Machine-learning estimates, not calculations

We ran ML-estimated r²SCAN+rVV10 on triiron aluminide (110) deposited on chrome carbide (001) and found that its ideal work of separation (W_sep) is 4.89 J m⁻².